Estimates, from a fitted model

For each compound: ML-estimated high-frequency permittivity; ML-estimated Debye temperature Θ_D [K]; ML-estimated volume per atom [Å³]; ML-estimated bulk modulus K [gigapascals]; ML-estimated thermal conductivity [W/(m K)]
GeNb3.32V0.68S8 is 14.0 358 18.72 81 2.0
Cu3PS0.62Se3.38 is 9.6 267 20.0 74 1.4
Ga7Ag3Se12 (gallium silver selenide) is 6.9 221 24.4 46.4 1.2
Rb3AlCu3Se6 is 5.4 174 26.4 24.7 0.70
BrCs4F9 is 2.12 147 22.1 16.5 0.54
Tl2WBr6 (thallium tungsten bromide) is 5.1 111 30.4 17.5 0.70
HfSTe is 10.0 193 26.2 35.5 3.1
Ba2GeP2 is 9.6 253 29.5 40.5 1.3